Estimated by a model fitted to DFT

* monoclinic HfO<sub>2</sub> (space group No. 14), La–B complex (La<sub>Hf</sub>–B<sub>Hf</sub>): surrogate hybrid DFT (HSE06) complex binding energy ((B<sub>Hf</sub>-La<sub>Hf</sub>)<sup>+</sup> from B<sub>Hf</sub><sup>+</sup> + La<sub>Hf</sub><sup>0</sup>, positive if bound) 1.91 eV